| compound | space group | functional | predicted minimum direct energy gap [eV] |
|---|---|---|---|
| SiS3O2 | Cc | ML-r²SCAN+rVV10 | 2.51 |